Approximate values from a learned model for real and hypothetical materials

ML-r²SCAN+rVV10 run on TbBiTe₃ (space group R3m, no. 160) finished: widest phonon gap = 0 cm-1
ML-r2SCAN run on CuMnSc₄Se₈ (space group F4̄3m, no. 216) finished: widest phonon gap = 10 cm-1
ML-r2SCAN run on PdZn (space group P4/mmm, no. 123) finished: widest phonon gap = 0 cm-1
ML-r2SCAN run on Cu₂GaBiSe₄ (space group I4̄, no. 82) finished: widest phonon gap = 20 cm-1
ML-r2SCAN run on NaSr3BiO6 (space group R-3c) finished: widest phonon gap = 36 cm-1
ML-r2SCAN run on NaSr₄CuO₄(CO₃)₂ (space group I4̄2m, no. 121) finished: widest phonon gap = 363 cm-1
ML-r2SCAN run on CoAlCr₄Se₈ (space group F4̄3m, no. 216) finished: widest phonon gap = 31 cm-1
ML-r²SCAN+rVV10 run on KAlSnS4 (space group I-4) finished: widest phonon gap = 56 cm-1
ML-r²SCAN+U run on FeCrF6 (space group R-3) finished: widest phonon gap = 48 cm-1
ML-r2SCAN run on Cd₄Sb₂O₉ (space group P3̄c1, no. 165) finished: widest phonon gap = 25 cm-1
ML-r²SCAN+rVV10 run on NbO4F (space group P2/m) finished: widest phonon gap = 302 cm-1
ML-r²SCAN+rVV10 run on Ba₅Lu₃O (space group I4/mcm, no. 140) finished: widest phonon gap = 143 cm-1
ML-r²SCAN+rVV10 run on Fr2AgSbCl6 (space group Fm-3m) finished: widest phonon gap = 29 cm-1
ML-r2SCAN run on SrPtSeO₆ (space group P3̄1c, no. 163) finished: widest phonon gap = 91 cm-1
ML-r²SCAN+U run on CdV₃O₈ (space group Cm, no. 8) finished: widest phonon gap = 55 cm-1
ML-r2SCAN run on Tb3Y2Sb5Pd3Pt2 (space group P-1) finished: widest phonon gap = 2 cm-1
ML-r²SCAN+U run on Y2MoGeS6 (space group P21/c) finished: widest phonon gap = 6 cm-1
ML-r2SCAN run on TlPt2Sb3 (space group P-3m1) finished: widest phonon gap = 10 cm-1
ML-r2SCAN run on Ca₂(Te₂O₅)(TeO₃) (space group P1̄, no. 2) finished: widest phonon gap = 40 cm-1
ML-r²SCAN+rVV10 run on Na₂CdTeO (space group P3m1, no. 156) finished: widest phonon gap = 93 cm-1
ML-r2SCAN run on La₂Y₃Ni₅B₅O₂₀ (space group P2₁/m, no. 11) finished: widest phonon gap = 130 cm-1
ML-r²SCAN+rVV10 run on CuAsS3 (space group R-3) finished: widest phonon gap = 37 cm-1
ML-r²SCAN+rVV10 run on CeS3 (space group P21/m) finished: widest phonon gap = 198 cm-1
ML-r2SCAN run on CaLu₂O₄ (space group Cmcm, no. 63) finished: widest phonon gap = 5 cm-1